Surrogate-model predictions

At the ML-estimated hybrid DFT (HSE06) level, a nearest-neighbor As_N–Na_Al pair in wurtzite AlN shows a binding energy ((As_N–Na_Al)^{+} from As_N^{+} + Na_Al^{0}, positive = bound) of 2.96 eV.

According to ML-hybrid DFT (HSE06), a nearest-neighbor Be_In–Zr_In pair in c-In2O3 has a binding energy ((Be_In–Zr_In)^{+} from Be_In^{0} + Zr_In^{+}, positive = bound) of 0.2 eV.

According to ML-hybrid DFT (HSE06), a nearest-neighbor Ga_Si–K_Hf pair in hafnon (HfSiO4) has a binding energy ((Ga_Si–K_Hf)^{-} from Ga_Si^{-} + K_Hf^{0}, positive = bound) of 0.56 eV.

According to surrogate hybrid DFT (HSE06), Cd on Al's site next to Mg on Al's site in α-Al2O3 in R-3c has a binding energy ((Cd_Al–Mg_Al)^{+} from Cd_Al^{+} + Mg_Al^{0}, positive = bound) of 0.34 eV.

According to ML-estimated hybrid DFT (HSE06), Fe on Zr's site next to O on Zr's site in HfZrO4 in Pc (an ordered alloy) has a binding energy ((Fe_Zr–O_Zr)^{4-} from Fe_Zr^{2-} + O_Zr^{2-}, positive = bound) of 0.1 eV.

According to ML-estimated hybrid DFT (HSE06), a nearest-neighbor As_N–F_N pair in hexagonal GaN has a binding energy (neutral pair from neutral constituents, positive = bound) of 0.84 eV.

According to surrogate hybrid DFT (HSE06), a nearest-neighbor C_O–Ga_La pair in A-type La2O3 has a binding energy ((C_O–Ga_La)^{4+} from C_O^{4+} + Ga_La^{0}, positive = bound) of 1.95 eV.

According to ML-hybrid DFT (HSE06), a nearest-neighbor Li_Sn–H_i pair in tetragonal rutile SnO2 has a binding energy ((Li_Sn–H_i)^{2-} from Li_Sn^{3-} + H_i^{+}, positive = bound) of 2.23 eV.